Properties predicted by machine learning (not calculations).

ML-r2SCAN+rVV10 predicts that MgSb2Cl3F9 (space group C2/c, no. 15) (at a temperature of 300 K) has a four phonon percent of heat carrying phonons scattering of 26.

ML-r2SCAN shifted to the HSE06 gap predicts that LiGaH3 (space group P21/c, no. 14) has a birefringence at 589 nm of 0.08.

ML-r2SCAN predicts that MgTi2ScIr2Ga2 (space group P-4m2, no. 115) has a log moment slope with log volume of 2.2.

ML-r2SCAN + spin-orbit coupling gives Sr3ScBi3 (space group P21/c) a valence spin splitting of 0.0 meV.

ML-r2SCAN gives Sr18H6I2BrN9 (space group P-3m1, no. 164) a cohesive energy of 3.5 eV/atom.

ML-r2SCAN gives La3YAlRh3 (space group P3m1, no. 156) an interband ε2 (2 eV) of 18.

ML-r2SCAN+rVV10 predicts that Nd3GeN (space group Pm-3m, no. 221) has a longitudinal sound speed of 4.7 km/s.

ML-r2SCAN gives Mg2WIr5B2 (space group P6/mmm) a permittivity at 633 nm (ε1) of 9.

ML-r2SCAN gives WBi3Si2 (space group P4/mmm) an elastic constant (C13) of 18 GPa.

ML-r2SCAN and r2SCAN+rVV10 gives SrP (space group Pca21) an ionic permittivity of 6.

ML-r2SCAN gives Ta2Ir2BSb (space group I-42d, no. 122) a hole polaron mass of 0.6 m_e.

ML-HSE06 + spin-orbit coupling predicts that Ag2MgGeO4 (space group Fmm2, no. 42) has a hole density of states mass of 5 m_e.

ML-r2SCAN predicts that CaPd3O4 (space group Pm-3n, no. 223) has a net moment of 0.00 μB/atom.

ML-r2SCAN+rVV10 shifted to the HSE06 gap gives C20H22N2O10Fe2Zn (space group C2/m, no. 12) an onset of direct absorption at 1 per μm of 2.7 eV.

ML-r2SCAN predicts that La2CuPd2 (space group Amm2, no. 38) has a states at the Fermi level of 0.64 per eV per atom.

ML-r2SCAN shifted to the HSE06 gap gives SrBiTaO5 (space group P-1, no. 2) an onset of direct absorption at 10 per μm of 4.9 eV.